Estimates for ideal, clean interfaces

estimated r2SCAN+rVV10 predicts that the cubic SrTiO3(100)/orthorhombic InSbS3(001) interface has a work of separation of 0.51 J/m^2.

estimated r2SCAN+rVV10 gives the hexagonal HfB2(10-11)/tetragonal Ta3B2(110) interface a work of separation of 5.1 J/m^2.

estimated r2SCAN+rVV10 predicts that F-43m CdSe(110) on P3m1 CuScS2(11-20) has a work of separation of 0.54 J/m^2.

estimated r2SCAN+rVV10 predicts that the hexagonal BeO(11-20)/cubic ScPtSb(110) interface has a work of separation of 0.5 J/m^2.

estimated r2SCAN+rVV10 gives the defect chalcopyrite ZnIn2Te4(100)/antiferroelectric PbZrO3(001) interface a work of separation of 0.42 J/m^2.

estimated r2SCAN+rVV10 gives the cubic ZnS(110)/monoclinic Ba2TiO4(10-1) interface a work of separation of 0.95 J/m^2.

estimated r2SCAN+rVV10 predicts that the tetragonal CoPt(100)/orthorhombic Pd3S(110) interface has a work of separation of 3.76 J/m^2.

estimated r2SCAN+rVV10 predicts that Pm-3m MgPd(110) on I-42d AgGaTe2(101) (remark: this method failed a lab check: work of separation) has a work of separation of 1.31 J/m^2.

estimated r2SCAN+rVV10 predicts that the tetragonal WSi2(101)/hexagonal Co(0001) interface has a work of separation of 4.31 J/m^2.

estimated r2SCAN+rVV10 gives P-62m TaN(11-20) on P4/mmm TiAlN2(001) [rock salt (100)] a work of separation of 3.88 J/m^2.

estimated r2SCAN+rVV10 gives the L12 TmIn3(100)/tetragonal ZrSiS(001) interface a work of separation of 1.13 J/m^2.

estimated r2SCAN+rVV10 predicts that the hexagonal SrIn2P2(0001)/rutile-type CoF2(101) interface has a work of separation of 1.03 J/m^2.

estimated r2SCAN+rVV10 predicts that the tetragonal PdHg(110)/cubic FeNi3(111) interface has a work of separation of 3 J/m^2.

estimated r2SCAN+rVV10 predicts that Pm-3n Mo3Si(111) on Fm-3m K2S(111) (remark: this method failed a lab check: work of separation) has a work of separation of 0.95 J/m^2.

estimated r2SCAN+rVV10 predicts that the body-centered cubic Mo(110)/monoclinic ScNbO4(11-1) interface (remark: this method failed a lab check: work of separation) has a work of separation of 1.93 J/m^2.

estimated r2SCAN+rVV10 gives C2/m CuAl(001) on Pm-3m YPt3(111) a work of separation of 3.4 J/m^2.